Machine-learning estimates, not calculations

hexagonal NbN(10-10) deposited on FeAs$_2$(101) | ML-r2SCAN+rVV10 (remark: this method failed a lab check: work of separation) | separation work: 2.12 J/m^2
F-43m CdSe(100) on I4/mcm Ba3TiS5(001) | ML-r2SCAN+rVV10 | separation work: 1.09 J/m^2
HgPo(100) deposited on Mo(110) | ML-r2SCAN+rVV10 | separation work: 2.75 J/m^2
NdPt$_2$(100) deposited on BaHI(001) | ML-r2SCAN+rVV10 (remark: this method failed a lab check: work of separation) | separation work: 0.65 J/m^2
HfW$_2$(100) deposited on TmIn$_3$(100) | ML-r2SCAN+rVV10 | separation work: 3.56 J/m^2
P-3m1 HfTe2(0001) on Fm-3m Au(111) | ML-r2SCAN+rVV10 | separation work: 0.74 J/m^2
InP(110) deposited on KrF$_2$(112) | ML-r2SCAN+rVV10 | separation work: 3.84 J/m^2
YCu$_5$(11-21) deposited on ScB$_2$(10-11) | ML-r2SCAN+rVV10 | separation work: 3.02 J/m^2
Sn(100) bonded to PbF$_2$(111) | ML-r2SCAN+rVV10 (remark: this method failed a lab check: a work of adhesion's change between two substrates) | ideal work of separation (W$_{sep}$): 0.44 J/m^2
Ce(001) bonded to SrO-terminated SrTiO$_3$(001) | ML-r2SCAN+rVV10 (remark: this method failed a lab check: a work of adhesion's change between two substrates) | ideal work of separation (W$_{sep}$): 1.33 J/m^2
CrB(111) deposited on KBr(100) | ML-r2SCAN+rVV10 (remark: this method failed a lab check: work of separation) | separation work: 0.44 J/m^2
B$_{13}$C$_2$(0001) deposited on KLaTe$_2$(0001) | ML-r2SCAN+rVV10 (remark: this method failed a lab check: work of separation) | separation work: 0.4 J/m^2
Au(001) bonded to MoO$_2$(100) | ML-r2SCAN+rVV10 (remark: this method has passed no lab check, and failed one on pairs that react) | ideal work of separation (W$_{sep}$): 1.15 J/m^2
NbO(100) deposited on MoB$_2$(10-11) | ML-r2SCAN+rVV10 | separation work: 4.81 J/m^2
Pb(001) bonded to anatase-structured TiO$_2$(001) | ML-r2SCAN+rVV10 (remark: this method failed a lab check: a work of adhesion's change between two substrates) | ideal work of separation (W$_{sep}$): 0.51 J/m^2
rhombohedral GeTe(11-20) deposited on SiC(100) [F-43m] | ML-r2SCAN+rVV10 | separation work: 3 J/m^2